Values estimated by a neural network for known or invented materials:

amorphous Si63Mo37 oxynitride with 54% N was studied in ML-r²SCAN (remark: a learned potential made the glass), where its static dielectric constant ε_0 equals 12.

amorphous niobium yttrium germanium oxide (Nb0.61Y0.33Ge0.06O2.14) was studied in ML-r²SCAN (remark: a learned potential made the glass), where its static dielectric constant ε_0 equals 21.

amorphous Al66Hf20Ta14 oxide was studied in ML-r²SCAN (remark: a learned potential made the glass), where its static dielectric constant ε_0 equals 12.

Within ML-r²SCAN, amorphous titanium niobium lead oxide (Ti0.84Nb0.1Pb0.06O1.99) (remark: a learned potential made the glass) is found to have a static dielectric constant ε_0 of 32.

amorphous Pd66In19Si15 oxide was studied in ML-r²SCAN (remark: a learned potential made the glass), where its static dielectric constant ε_0 equals 14.

Within ML-r²SCAN, amorphous Sn57Ga21Ag11Zn11 oxide (remark: a learned potential made the glass) is found to have a static dielectric constant ε_0 of 15.

amorphous zirconium strontium lanthanum oxide (Zr0.58Sr0.29La0.13O1.645) was studied in ML-r²SCAN (remark: a learned potential made the glass), where its static dielectric constant ε_0 equals 20.

Within ML-r²SCAN, amorphous tin gallium zinc oxide (Sn0.39Ga0.33Zn0.28O1.555) (remark: a learned potential made the glass) is found to have a static dielectric constant ε_0 of 14.

Within ML-r²SCAN, amorphous Hf57Al29Si14 oxynitride with 14% N (remark: a learned potential made the glass) is found to have a static dielectric constant ε_0 of 15.

amorphous SiBON (36.6 at.% Si, 1.9 at.% B, 31.9 at.% O and 29.5 at.% N) was studied in ML-r²SCAN (remark: a learned potential made the glass), where its static dielectric constant ε_0 equals 5.9.

amorphous AlSiZrHfON (22.7 at.% Al, 13.4 at.% Si, 2.8 at.% Zr, 1.6 at.% Hf, 38.6 at.% O and 20.8 at.% N) was studied in ML-r²SCAN (remark: a learned potential made the glass), where its static dielectric constant ε_0 equals 10.

Within ML-r²SCAN, amorphous Hf-H (22 at.% H, balance Hf, density 2.056 g/cm³) (remark: a learned potential made the glass) is found to have a static dielectric constant ε_0 of 16.